These calculated values have been blurred a little, so none is exact.

Question: For a Cl substitutional on C adjacent to a C-on-Si antisite defect (Cl_C–C_Si) in 4H-SiC (remark: C_Si–Cl_C can rearrange into a lower defect), what is the (2+/1+) CTL below the CBM in approximate HSE06 hybrid DFT? Answer: about 0.78 eV.
We consider Naᵢ migration in Cu₂O (Pn3̄m, cuprite, singly positive), for which the approximate HSE06 hybrid DFT migration barrier in all three dimensions is 0.6 eV.
In the approximate HSE06 hybrid DFT description of As incorporated on Ge or Si sites at the boundary between the Si₀.₇₅Ge₀.₂₅ layer and the underlying Si(001) (sheet concentration of 1.69×10¹⁴ atoms/cm²) (remark: the alloy is an ordered stand-in), the interface segregation energy E_seg with respect to bulk Si is about -0.1 eV.
Approximate PBE0 E_bind ((Li_Zn–V_Zn)′ from Li_Zn′ + V_Zn×, positive = bound) for Li on Zn's site next to a vacancy of Zn in wurtzite ZnO (P63mc) (remark: Li_Zn probably holds its hole too weakly here): 0.32 eV.
The approximate r2SCAN meta-GGA functional places the energy for Si-site substitution in the third atomic layer of Si with respect to the main interfacial site for Pb incorporated on Ge or Si sites at the boundary between the Si₀.₅Ge₀.₅ layer and the underlying Si(110) (sheet concentration of 1.19×10¹⁴ atoms/cm²) (remark: the alloy is an ordered stand-in) at about 0.00 eV.
With approximate HSE06 hybrid DFT, the highest TS energy among impurity hops for diffusion of the O_Si-V_Si complex in Si (Fd3̄m, diamond-cubic, singly negative, unpaired electrons: 1) (remark: The program warned of excitonic_instability at the lowest form or on the highest hop, so an electronic state may not be the lowest; In HSE06 the form with 3 unpaired electrons is 0.09 eV lower, and its own barrier is 2.28 eV) is 1.05 eV.
The approximate PBE0 data give the (3+/1+) CTL above the VBM for a Si-on-N antisite defect adjacent to a Mg substitutional on Si (Si_N–Mg_Si) in β-Si₃N₄ as about 2.15 eV.
Applied to Heᵢ migration in SnO₂ (P4₂/mnm, rutile, net charge 0), approximate r2SCAN meta-GGA gives the migration barrier ΔEm in all three dimensions (upper limit) as about 1.63 eV.
For Ir Σ7(123) GB + P_i (site 2) + N_i (site 3), we find the approximate LDA (VASP, on a learned potential's structure, mesh ang: 32) segregation energy normalized by the number of defects to be -1.47 eV.
With exchange and correlation described by approximate HSE06+SOC, the conduction band offset (AlSb relative to In₀.₅₆₂₅Ga₀.₄₃₇₅As₀.₅Sb₀.₅) for In0.5625Ga0.4375As0.5Sb0.5/AlSb on InAs0.6875Sb0.3125(001) is 1.3 eV.
Note that the approximate HSE06 hybrid DFT interface segregation energy E_seg with respect to bulk Si for Sn incorporated on Ge or Si sites at the boundary between the Si₀.₅Ge₀.₅ layer and the underlying Si(111) (sheet concentration of 1.95×10¹⁴ atoms/cm²) (remark: the alloy is an ordered stand-in) is -0.05 eV.
We consider Mg migration by the interstitial mechanism in GaAs (F-43m, zinc-blende, charge +2), for which the approximate HSE06 hybrid DFT migration barrier in all three dimensions is 0.45 eV.
The approximate r²SCAN+rVV10 value of the work of separation for NiS(022̄1)/TiSi₂(111) [Fddd] is about 1.48 J/m^2.
As for a Ca substitutional on Ga adjacent to a B substitutional on Ga (Ca_Ga–B_Ga) in hexagonal GaN, the E_bind (EF at the VBM, positive = bound) with approximate HSE06 hybrid DFT comes out at about 1.3 eV.
We report the approximate HSE06 hybrid DFT E_bind (EF at the CBM, positive = bound) for an interstitial H atom adjacent to a Ga substitutional on In (Hᵢ–Ga_In) in cubic In₂O₃ as 0.16 eV.
Next is an interstitial H atom adjacent to an interstitial H atom (Hᵢ–Hᵢ) in cubic ZnS, where approximate HSE06 hybrid DFT puts the E_bind (EF at midgap, positive = bound) at about 1.85 eV.
The table lists the approximate r²SCAN with HSE06 band edges n-type Schottky barrier for the YZn₁₂/Si(110) interface (remark: this method failed its lab check) as 0.68 eV.
